Rough figures, taken from calculations and perturbed at random

Crystal  Space group  System  Theory  Remark  Result
cubic yttrium oxide  -  substitutional Ca on the Y site adjacent to substitutional Hf on the Y site (Ca_Y–Hf_Y)  approximate HSE06  -  Eb (neutral defects, isolated defects minus complex) 5.53 eV
orthorhombic hafnium oxide  Pca21, #29  substitutional Zr on the Hf site adjacent to a Hf vacancy defect (Zr_Hf–Vac_Hf)  approximate HSE06  Zr_Hf–v_Hf(0) has rearranged away from the named sites; the host may rearrange around Zr_Hf–v_Hf(0); Zr_Hf–v_Hf can rearrange into a lower defect; v_Hf(0) can rearrange into a lower defect; the host may rearrange around v_Hf(0); v_Hf can rearrange into a lower defect  Eb (neutral defects, isolated defects minus complex) 0.08 eV
C54 titanium disilicide  -  migration of the W_Ti–Vac_Ti pair  approximate r²SCAN  In r2SCAN the search met a form with two or more host atoms on other elements' sites, 1.3 eV under the path's top  barrier to long-range migration in three dimensions 5.19 eV
4H-silicon carbide  -  substitutional B on the Si site adjacent to substitutional B on the Si site (B_Si–B_Si)  approximate HSE06  -  (0/-1) charge transition level below the CBM 1.72 eV
anatase titanium dioxide  -  interstitial C diffusion, charge state +4  approximate HSE06  -  barrier to long-range migration in three dimensions 1.23 eV
diamond-cubic carbon  -  interstitial Zn diffusion, charge state 0  approximate r²SCAN  At the lowest form the closed shell isn't the lowest electronic state; In r2SCAN, at the lowest form, the triplet lies only -0.04 eV from the closed shell before it relaxes, and no path was calculated in it  ΔEm ([1 0 -1] direction) 2.01 eV
beta-silicon nitride  -  substitutional B on the Si site adjacent to Si on the N site (B_Si–Si_N)  approximate HSE06  B_Si–Si_N(-2) can rearrange into a lower defect; B_Si–Si_N can rearrange into a lower defect  Eb ((B_Si–Si_N)′′ from B_Si′ + Si_N′, isolated defects minus complex) 0.47 eV
silicon  -  substitutional In adjacent to interstitial Cu (In_Si–Cu_i)  approximate HSE06  at or just beyond a band edge in HSE06  (+1/0) charge transition level above the VBM 0.15 eV